Estimated by a model fitted to DFT

When the Si-La pair (SiZr–LaHf) in ordered Hf₀.₅Zr₀.₅O₂ [Pc] (an ordered alloy) is calculated with ML-estimated HSE06 (remark: shallow levels aren't counted), the charge-state transition level (0/-1) referenced to the VBM is 1.09 eV.